Estimates, from a fitted model

Columns: ML-estimated isotropic shear modulus [GPa]; ML-estimated average atomic volume [Å³]; ML-estimated formation enthalpy per atom [eV/atom]; ML-estimated thermal conductivity [W m⁻¹ K⁻¹]
AsCd2Sb3Si2 26.0 28 -0.07 2.6
La$_{2}$CrAs$_{3}$ 43.1 23 -1.20 1.9
cubic Ce$_{0.99}$La$_{0.01}$C [Fm-3m] 42.2 18.8 -0.48 7.8
Mo$_{0.86}$Hf$_{0.14}$ 105 16.2 -0.07 76
Gd$_{2}$HgO$_{4}$ 40.3 15.6 -2.88 2.6
Sr3TaP3O 28.1 26 -1.60 1.8
Rb$_{3}$GeAsS$_{7}$ 9.0 28 -0.84 0.76
V$_{0.88}$Ga$_{0.4}$Co$_{6.32}$Sb$_{0.4}$ 74 11.7 -0.10 13
cubic Ta$_{0.9}$Nb$_{0.1}$Te$_{0.99}$ [Fm-3m] 29.6 24 -0.37 2.1
Li$_{5}$V$_{2}$P$_{3}$O$_{15}$ 35.2 11.1 -2.55 2.9
BaPt$_{5.69}$Ag$_{0.31}$As$_{2}$ 44.3 18.3 -0.53 12
Pb$_{0.7}$Ge$_{0.3}$ 13.7 32 0.13 1.4
trigonal Ge$_{3}$Co$_{1.4}$Cr$_{0.6}$ [P-3m1] 71 14.2 -0.14 13
ZrMo$_{0.6}$W$_{1.4}$ 85 18.4 -0.06 49
Al2Fe3Ge3O12 84 10.0 -2.23 4.1
Ca$_{3}$B$_{2}$O$_{4}$ 53 13.1 -2.84 6.6
cubic Nd$_{2}$Ru$_{21}$B$_{6}$ [Fm-3m] 92 13.2 -0.17 12
Si$_{3}$Pb$_{4}$ 20.2 29 0.22 3.9
AlCoO$_{3}$ 140 8.6 -2.36 11
Ir$_{0.7}$Co$_{0.3}$O$_{2}$ 85 10.5 -0.94 35
LaGa$_{0.53}$Si$_{1.47}$ 46.6 22 -0.72 13
cubic HfMnMo [Im-3m] 69 16.3 -0.17 15
Ti$_{6}$PbPC$_{4}$ 114 12.7 -0.94 19
Ga$_{0.96}$Si$_{0.04}$ 28.4 18.9 -0.04 36
Ta$_{0.8}$NbV$_{0.2}$Cr$_{2}$O$_{8}$ 107 10.9 -2.69 3.1
Pr$_{3}$AlCN 50.1 21 -0.82 6.8
ScAlGa 55 18.2 -0.60 27
MgZrHg 48.0 21 -0.32 10
FeCoPt 73 13.0 -0.18 57
CsBaSb 7.7 46 -0.93 0.62
potassium lutetium tetrafluoride 25.2 15.4 -3.97 3.0
CsZnF$_{3}$ 23.0 17.1 -2.86 2.0